Compound & Method & Remark & Work of separation [J/m²] \\
\hline
film of CuAlTe2(103) on MnO2(110) & ML-r²SCAN+rVV10 & this method failed a lab check & 1.74 \\
film of VRh3(100) on ZnSiN2(010) & ML-r²SCAN+rVV10 & this method failed a lab check & 3.56 \\
Fm-3m CaO(100) on Pm-3m CsAu(110) & ML-r²SCAN+rVV10 & this method failed a lab check & 0.41 \\
film of Rh(100) on SnF4(001) & ML-r²SCAN+rVV10 & this method failed a lab check & 0.50 \\
film of cubic ZrO2(110) on Li2Se(111) & ML-r²SCAN+rVV10 & this method failed a lab check & 0.98 \\
film of Sr(0001) on LaOF(001) & ML-r²SCAN+rVV10 & this method failed a lab check & 0.97 \\
film of Hf(10-10) on InGaAs2(100) [zincblende (110)] & ML-r²SCAN+rVV10 & this method failed a lab check & 2.70 \\
P4/mmm TiAl(001) on Cmc21 Si2N2O(100) & ML-r²SCAN+rVV10 & this method failed a lab check & 4.33 \\